Estimated by a model fitted to DFT

[ML-estimated HSE06 hybrid DFT] hafnium zirconate (HfZrO₄) (space group Pc, No. 7), Br_O-Al_Zr, chemically ordered alloy: complex binding energy for Al_Zr (q = -1) + Br_O (q = -1) -> (Al_Zr–Br_O) (q = -2) (energy released on pairing) = 0.81 eV
[ML-predicted HSE06 hybrid DFT] monoclinic hafnium(IV) oxide (space group P2₁/c, No. 14), vanadium interstitial defect adjacent to a lanthanum-for-hafnium substitution: complex binding energy for La_Hf (q = -1) + vanadiumᵢ (q = +2) -> (La_Hf–vanadiumᵢ) (q = +1) (energy released on pairing) = 0.77 eV
[estimated HSE06 hybrid DFT] 3C-carborundum (space group F4̄3m, No. 216), migration of the Ca_Si–Va_Si pair, 2+ charge state: migration barrier = 5.85 eV
[estimated HSE06 hybrid DFT] hexagonal La2O3 (space group P-3m1), Te on O's site next to W on La's site (remark: shallow levels aren't counted): transition level (5-/3-) above E_v = 5.23 eV
[ML-predicted HSE06 hybrid DFT] α-Al2O3 (space group R-3c), Mg on Al's site next to interstitial Li (remark: shallow levels aren't counted): double donor level (1+/2+) above E_v = 0.06 eV
[estimated HSE06 hybrid DFT] α-quartz silicon(IV) oxide (space group P3₂21, No. 154), Sn_Si-Na_Si: complex binding energy for neutral pair from neutral constituents (energy released on pairing) = 0.86 eV
[ML-HSE06 hybrid DFT] wurtzite gallium mononitride (space group P6₃mc, No. 186), Beᵢ-Si_Ga: complex binding energy for Fermi energy at mid-gap (energy released on pairing) = -0.97 eV